Calculated results with some random noise added

With approximate HSE06, we obtain for C on O's site next to Sn on Si's site in α-quartz SiO2 a neutral-state association energy of 0.7 eV.